Estimates for ideal, clean interfaces

ML-estimated r²SCAN+rVV10 predicts that P63/mmc MnBi(10-10) on Cmcm NiB(010) has an ideal work of separation (W_sep) of 1.55 J/m². ML-estimated r²SCAN+rVV10 gives the I4/mmm Pt2Si(101)/Pm-3n Mo3Ge(100) interface an ideal work of separation (W_sep) of 3.69 J/m². ML-estimated r²SCAN+rVV10 predicts that the C2/m AlNbO4(110)/C2221 BaNb2O6(010) interface has an ideal work of separation (W_sep) of 1.4 J/m². ML-estimated r²SCAN+rVV10 gives the Fm-3m Ag(100)/R-3m Sb2Te2Se(0001) interface (remark: this method failed a lab check: work of separation) an ideal work of separation (W_sep) of 0.77 J/m².